# Machine-learning estimates for materials that may not exist

Within ML-r2SCAN+rVV10 with HSE06 band edges, a film of tetragonal SrS2(100) on cubic BP(100) is found to have a valence offset (film less substrate) of 0.1 eV.

trirutile-type Bi2MgO6(110) with a tetragonal Zr3GeO8(101) overlayer was studied in ML-r2SCAN+rVV10 (remark: this method failed a lab check), where its work of separation equals 1.9 J/m².

SrCaAlZnIn10 [#11] was studied in ML-DFT (r2SCAN), where its bulk modulus equals 43 GPa.

the (001) BaSr2Ni surface [#52] was studied in ML-DFT (LDA), where its work function equals 2.6 eV.

Al3Zn on an a-HfO2 substrate was studied in ML-DFT (r2SCAN) (remark: a learned potential made the glass; this method failed a lab check), where its effective work function equals 3.5 eV.

Within ML-r2SCAN+rVV10, I41md NbAs(001) on I4/mmm MoSi2(001) (remark: this method failed a lab check) is found to have a work of separation of 4.4 J/m².

Within ML-DFT (r2SCAN), Pd4GeZn2Bi [#139] is found to have a formation energy of -0.3 eV per atom.

Within ML-HSE06 + spin-orbit coupling, GaAs/GaAs0.1875P0.8125 on InP(110) (remark: this method failed a lab check) is found to have an electron barrier from the first layer into the second of 0.2 eV.